Output of a DFT surrogate for known or invented materials:

Sr3Sn2O7 (Cmc21), (010) surface, from the bulk band edges; ML-r2SCAN; valence band maximum below the vacuum level 4.8 eV
neodymium disilicate–3C-SiC interface; ML-r2SCAN with hybrid band edges (remark: a learned potential made the glass; this method failed a lab check; 4f levels left out); ΔEc (insulator relative to the semiconductor) 3.3 eV
a-Si–Sr–Mg–O (31 at.% Si, 2.1 at.% Sr, 1.4 at.% Mg and 65.5 at.% O); ML-r2SCAN (remark: a learned potential made the glass); E_form -2.9 eV per atom
CuPd(110)/Pt-ended PtCoO₂(0001) interface; ML-r2SCAN+rVV10 (remark: this method failed a lab check); ideal work of separation (W_sep) 4.8 J/m2
Hf₃Ga₃N (Fd-3m, No. 227), neutral V_{N}, nitrogen chemical potential at its upper limit; ML-r2SCAN; energy of formation 3.4 eV
Ti2Zn2Pd (P-3m1); ML-r2SCAN; Drude plasma frequency calculated with r2SCAN 3.1 eV
(103)-oriented Nd₃SbS₂ surface (Immm, No. 71); ML-r2SCAN; vacuum work function 2.8 eV
Hf2Ga3 on AlP(110); ML-r2SCAN; interfacial energy γ 0.9 J/m2
Bi7RhSi8O28 (P1), (110) surface; ML-r2SCAN; valence band maximum below the vacuum level 5.5 eV
Al(001) on SiO2(100) (rutile structure); ML-r2SCAN+rVV10 with HSE06 band edges; n-type Schottky barrier height 2.3 eV
Y7Tl2Te2 (Imm2), Tl migration by the vacancy mechanism, path: the easiest; ML-r2SCAN on a learned potential's paths; activation energy for migration 2.1 eV
BiZn₇S₁₆ (R-3, No. 148); ML-r2SCAN; predicted bandgap 0.0 eV
(10-10)-oriented CaYGa₄ surface (P6/mmm, No. 191); ML-r2SCAN; vacuum work function 3.4 eV
a-Ta–La–O (23.8 at.% Ta, 6.7 at.% La and 69.5 at.% O); ML-r2SCAN+rVV10 (remark: a learned potential made the glass); E_form -3.2 eV per atom
Mn₄ZnGaCu₄ (P-6, No. 174); ML-r2SCAN; ΔEf -0.1 eV per atom
a-Zn–Ga–O (42.1 at.% Zn, 6.3 at.% Ga and 51.6 at.% O); ML-r2SCAN+rVV10 (remark: a learned potential made the glass); E_form -1.6 eV per atom